Surrogate-model predictions

compound & system & theory & result \\
\hline
ferroelectric orthorhombic hafnia & complex formed by an oxygen-on-hafnium antisite defect and a phosphorus-for-oxygen substitution & ML-HSE06 & binding energy E$_{b}$ for ($\mathrm{O_{Hf}}$-$\mathrm{P_{O}}$)$^{5-}$ from $\mathrm{O_{Hf}}^{4-}$ + $\mathrm{P_{O}}^{1-}$ (positive if bound) 1.15 eV \\
4H-silicon carbide & complex formed by a boron-for-silicon substitution and an interstitial chromium atom & ML-predicted HSE06 & binding energy E$_{b}$ for ($\mathrm{B_{Si}}$-$\mathrm{Cr_{i}}$)$^{1-}$ from $\mathrm{B_{Si}}^{1-}$ + $\mathrm{Cr_{i}}^{0}$ (positive if bound) 0.98 eV \\